Within ML-r2SCAN+rVV10 with HSE06 band edges, Fm-3m MgSe(100) on R-3m B6O(10-11), fit 2 is found to have a valence offset (film less substrate) of -0.91 eV.

CeO2(111) [Fm-3m] on a Bi2GeO5(110) [Cmc2_1] substrate was studied in ML-r2SCAN+rVV10 with HSE06 band edges, where its valence offset (film less substrate) equals -0.84 eV.

I41/amd TiO2(112) on P-3m1 CaMg2N2(0001) was studied in ML-r2SCAN+rVV10 with HSE06 band edges, where its valence offset (film less substrate) equals -2.93 eV.

R-3c Al2O3(0001) on Pm-3m BaSnO3(110) was studied in ML-r2SCAN+rVV10 with HSE06 band edges, where its valence offset (film less substrate) equals -0.13 eV.

Within ML-r2SCAN+rVV10 with HSE06 band edges, ScAlN2(100) [Pmc2_1] [wurtzite (11-20)] on a BaTiO3(010) [Amm2] substrate is found to have a valence offset (film less substrate) of 2.32 eV.

Pbam Bi2Al4O9(100) on Pnma Cs2S(001), fit 2 was studied in ML-r2SCAN+rVV10 with HSE06 band edges, where its valence offset (film less substrate) equals -1.72 eV.

AgScSe2(10-10) [P-3m1] on a CuGaS2(110) [I-42d] substrate was studied in ML-r2SCAN+rVV10 with HSE06 band edges, where its valence offset (film less substrate) equals 0.35 eV.

Within ML-r2SCAN+rVV10 with HSE06 band edges, Fm-3m K2S(111) on R-3m RbHoSe2(10-14) (remark: 4f levels left out) is found to have a valence offset (film less substrate) of -0.34 eV.

Within ML-r2SCAN+rVV10 with HSE06 band edges, AlGaN2(010) [Pmc2_1] [wurtzite (10-10)] on a SrMg2N2(0001) [P-3m1] substrate is found to have a valence offset (film less substrate) of -1.13 eV.

6H SiC(0001)B on Fm-3m BaSe(100) was studied in ML-r2SCAN+rVV10 with HSE06 band edges, where its valence offset (film less substrate) equals 0.47 eV.

PbTiO3(100) [P4mm] on a RuP2(010) [Pnnm] substrate was studied in ML-r2SCAN+rVV10 with HSE06 band edges, where its valence offset (film less substrate) equals -0.76 eV.

Fm-3m SrF2(110) on Pbcn MgTe2O5(010), fit 2 was studied in ML-r2SCAN+rVV10 with HSE06 band edges, where its valence offset (film less substrate) equals -3.39 eV.